a-HfO2 with a Ta3Sn overlayer was studied in ML-r2SCAN meta-GGA (remark: a learned potential made the glass; this method failed a lab check), where its Φ_m,eff equals 4.02 eV.
a-HfO2 with a crystalline AgTi overlayer was studied in ML-r2SCAN meta-GGA (remark: a learned potential made the glass; this method failed a lab check), where its Φ_m,eff equals 3.68 eV.
a-ZrO2 with a crystalline IrW overlayer, interfacial oxygen 7 nm⁻² was studied in ML-r2SCAN meta-GGA (remark: a learned potential made the glass; this method failed a lab check), where its Φ_m,eff equals 5.13 eV.
Within ML-r2SCAN meta-GGA, a-HfO2 with a Pd3Hf overlayer (remark: a learned potential made the glass; this method failed a lab check) is found to have a Φ_m,eff of 4.18 eV.
Within ML-r2SCAN meta-GGA, a-SiO2 with a crystalline MoTaN2 overlayer (remark: a learned potential made the glass; this method failed a lab check) is found to have a Φ_m,eff of 4.71 eV.
MgW on amorphous HfSiO4 was studied in ML-r2SCAN meta-GGA (remark: a learned potential made the glass; this method failed a lab check), where its Φ_m,eff equals 3.72 eV.
a-ZrO2 with a Be3Tl overlayer was studied in ML-r2SCAN meta-GGA (remark: a learned potential made the glass; this method failed a lab check), where its Φ_m,eff equals 3.64 eV.
largely disordered AlPt on amorphous HfSiO4 was studied in ML-r2SCAN meta-GGA (remark: a learned potential made the glass; this method failed a lab check), where its Φ_m,eff equals 4.32 eV.
a-ZrO2 with a Bi overlayer, interfacial oxygen 7 nm⁻² was studied in ML-r2SCAN meta-GGA (remark: a learned potential made the glass; this method failed a lab check), where its Φ_m,eff equals 4.94 eV.
Within ML-r2SCAN meta-GGA, crystalline Nb3TiC4 on amorphous ZrO2 (remark: a learned potential made the glass; this method failed a lab check) is found to have a Φ_m,eff of 4.11 eV.
Within ML-r2SCAN meta-GGA, a-HfO2 with a CrFe overlayer (remark: a learned potential made the glass; this method failed a lab check) is found to have a Φ_m,eff of 4.03 eV.
Within ML-r2SCAN meta-GGA, a-SiO2 with a crystalline W3TiN4 overlayer (remark: a learned potential made the glass; this method failed a lab check) is found to have a Φ_m,eff of 4.87 eV.